## PdTlPb (Fmmm)
ML-r2SCAN results
stiffness coefficient c11: 95 GPa

## monoclinic V2ZnAg2Pb2O9 (C2/c)
ML-r2SCAN results
stiffness coefficient c11: 98 GPa

## monoclinic Y6SiTe3S2 (C2/m)
ML-r²SCAN+rVV10 results
stiffness coefficient c11: 139 GPa

## orthorhombic La10Tl2Ag3O5 (Imma)
ML-r2SCAN results
stiffness coefficient c11: 105 GPa

## rhombohedral Ba3AgThS6 (R-3c)
ML-r²SCAN+rVV10 results
stiffness coefficient c11: 82 GPa

## tetragonal Ca11Mg3Ga7Sn7 (P4/mmm)
ML-r2SCAN results
stiffness coefficient c11: 82 GPa

## triclinic Tl2SiSe3 (P-1)
ML-r²SCAN+rVV10 results
stiffness coefficient c11: 31 GPa

## rhombohedral Li2AgGa2 (R-3m)
ML-r2SCAN results
stiffness coefficient c11: 115 GPa